{"compound": "Ba2CaAl2P4", "space_group": "C2/m", "method": "ML-r²SCAN", "Debye temp. (from avg. phonon frequency) [K]": 400}
{"compound": "Cu2PF6", "space_group": "Pnnm", "method": "ML-r²SCAN", "Debye temp. (from avg. phonon frequency) [K]": 589}
{"compound": "Sr2MgMoO6", "space_group": "I4/m", "method": "ML-r²SCAN+U", "Debye temp. (from avg. phonon frequency) [K]": 636}
{"compound": "CsAl2Se3", "space_group": "Cmcm", "method": "ML-r²SCAN+rVV10", "Debye temp. (from avg. phonon frequency) [K]": 336}
{"compound": "MnFe(PO4)2", "space_group": "P2_1/m", "method": "ML-r²SCAN+U", "Debye temp. (from avg. phonon frequency) [K]": 946}
{"compound": "Ca3GaSb3", "space_group": "Pnma", "method": "ML-r²SCAN+rVV10", "Debye temp. (from avg. phonon frequency) [K]": 252}
{"compound": "YCu2Ga", "space_group": "R-3m", "method": "ML-r²SCAN", "Debye temp. (from avg. phonon frequency) [K]": 266}
{"compound": "BaCd2As2", "space_group": "Fddd", "method": "ML-r²SCAN+rVV10", "Debye temp. (from avg. phonon frequency) [K]": 211}
{"compound": "Na2BAlTe4", "space_group": "I-4", "method": "ML-r²SCAN+rVV10", "Debye temp. (from avg. phonon frequency) [K]": 338}
{"compound": "EuHCl", "space_group": "P4/nmm", "method": "ML-r²SCAN", "Debye temp. (from avg. phonon frequency) [K]": 721}
{"compound": "Zn3AsAt3", "space_group": "Pm", "method": "ML-r²SCAN+rVV10", "Debye temp. (from avg. phonon frequency) [K]": 209}
{"compound": "Cu2BeSnSe2O2", "space_group": "C2", "method": "ML-r²SCAN", "Debye temp. (from avg. phonon frequency) [K]": 502}
{"compound": "zircon-type NdPO4", "method": "ML-r²SCAN", "Debye temp. (from avg. phonon frequency) [K]": 902}
{"compound": "La3P4", "space_group": "Fdd2", "method": "ML-r²SCAN+rVV10", "Debye temp. (from avg. phonon frequency) [K]": 345}
{"compound": "YLa3Fe4O12", "space_group": "Im-3", "method": "ML-r²SCAN+U", "Debye temp. (from avg. phonon frequency) [K]": 598}
{"compound": "CdGaHg6", "space_group": "Pm-3n", "method": "ML-r²SCAN", "Debye temp. (from avg. phonon frequency) [K]": 129}